# Learned estimates of DFT results for known or invented materials (not calculations)

Q: What does ML-r2SCAN+rVV10 give for TaW₃Se₈ (P-6m2) (remark: without LO-TO splitting)?
A: The highest phonon wavenumber at q = 0 (without LO–TO splitting) is 308 cm^-1.